Surrogate-model predictions

We ran ML-estimated HSE06 on the Ta_Zn-V_Zn pair, q = +1 in ZnTe [F-43m] (zinc-blende) and found that its energy barrier for diffusion (excluding formation) is 1.64 eV.

We ran ML-HSE06 on substitutional S on the O site as a nearest neighbour of one Li atom in place of a host Y atom in bixbyite Y2O3 (remark: shallow levels aren't counted) and found that its transition level below conduction band (0/-2) is 3.06 eV.

We ran ML-predicted HSE06 on Ba substituting for Zr paired with the W_Zr substitutional defect at nearest-neighbour distance in monoclinic ZrO2 and found that its pair binding energy (Ba_Zr(+1) + W_Zr(+2) → Ba_Zr–W_Zr(+3)) is -0.17 eV.

When Hf substituting for O beside Br on the O site in monoclinic HfO2 [P21/c] is calculated with surrogate HSE06 (remark: shallow levels aren't counted), the ε(+7/+5) − E_V is 2.03 eV.

We ran estimated HSE06 on a La_Mg substitution paired with a S atom occupying an O site in periclase (MgO) (remark: shallow levels aren't counted) and found that its transition level above valence band (+3/+2) is 0.26 eV.

We ran estimated r2SCAN on As_O–V_O pair in the +1 charge state in Sc2O3 [Ia-3] (bixbyite) and found that its migration enthalpy is 2.28 eV.

When niobium replacing a silicon atom next to a C_i interstitial in hafnon, HfSiO4 is calculated with estimated HSE06 (remark: shallow levels aren't counted), the ε(-1/-2) − E_V is 5.52 eV.

When a complex of Ca replacing an Al atom and a Co_i interstitial in wurtzite AlN [P63mc] is calculated with ML-predicted HSE06, the energy lowering upon pairing, Ca_Al(-1) + Co_i(+1) → Ca_Al–Co_i(0) is 0.89 eV.

When interstitial Be next to interstitial C in ceria (CeO2) [Fm-3m] is calculated with ML-predicted HSE06 (remark: shallow levels aren't counted), the ε(+2/0) referenced to the valence band edge is 2.52 eV.

When F at a site normally held by P as a nearest neighbour of a single Ti atom replacing Ga in 3C-GaP is calculated with surrogate HSE06, the binding energy (positive if they attract) (between neutral defects) is 0.85 eV.

We ran ML-predicted HSE06 on a complex of F at a N site and Ge in place of one B atom in cubic BN and found that its association energy for F_N(+1) + Ge_B(+1) → F_N–Ge_B(+2) is 0.1 eV.

When interstitial H in the first coordination shell of one N atom in an interstitial position in rutile (TiO2) is calculated with ML-predicted HSE06, the binding energy of the 0 complex is 0.46 eV.